Neural-network predictions for materials that may not exist:

[ML-r2SCAN+rVV10 with HSE06 band edges] Y2O3(110) with a SrWO4(001) overlayer: valence offset (film less substrate) = -1.08 eV
[ML-r2SCAN+rVV10 with HSE06 band edges] R-3 ZnPdF6(01-12) on R3m MoS2(0001): valence offset (film less substrate) = -3.33 eV
[ML-r2SCAN+rVV10 with HSE06 band edges] Ba2ZnN2(001) with an AlInP2(100) [zincblende (110)] overlayer, lattice match 2: valence offset (film less substrate) = -1.27 eV
[ML-r2SCAN+rVV10 with HSE06 band edges] La2O2S(0001) with a SrZn2P2(0001) overlayer: valence offset (film less substrate) = 2.08 eV
[ML-r2SCAN+rVV10 with HSE06 band edges] Fm-3m Li2O(111) on Pca21 ZrO2(100): valence offset (film less substrate) = 1.24 eV
[ML-r2SCAN+rVV10 with HSE06 band edges] MgH2(110) with a Rb2SnCl6(100) overlayer: valence offset (film less substrate) = -0.89 eV
[ML-r2SCAN+rVV10 with HSE06 band edges] Ba2TiSi2O8(100) with a Sc2O3(100) overlayer: valence offset (film less substrate) = 0.82 eV
[ML-r2SCAN+rVV10 with HSE06 band edges] Mg3Sb2(01-11) with a ZnTe(110) overlayer, lattice match 2: valence offset (film less substrate) = -0.70 eV
[ML-r2SCAN+rVV10 with HSE06 band edges] R-3c TeO3(01-12) on Cc BiScO3(010): valence offset (film less substrate) = -1.49 eV
[ML-r2SCAN+rVV10 with HSE06 band edges] Ge(111) with a KF(100) overlayer: valence offset (film less substrate) = -4.92 eV
[ML-r2SCAN+rVV10 with HSE06 band edges] CdP2(100) with a SnO(001) overlayer: valence offset (film less substrate) = 0.37 eV
[ML-r2SCAN+rVV10 with HSE06 band edges] YAlO3(100) with an AlP(110) overlayer, lattice match 2: valence offset (film less substrate) = 3.34 eV